# Learned estimates of DFT results for possibly hypothetical materials

We ran ML-r2SCAN on Zr4AgPb5 in P4/mmm and found that its B_0 is 84 GPa.